Surrogate-model predictions

compound & space group & case & method & E_bind (energy released on pairing) for E_F = E_v + E_g/2 [eV] \\
\hline
4H-SiC & P6_3mc, no. 186 & complex formed by a vanadium interstitial defect and a H interstitial defect & ML-hybrid DFT (HSE06) & 1.81 \\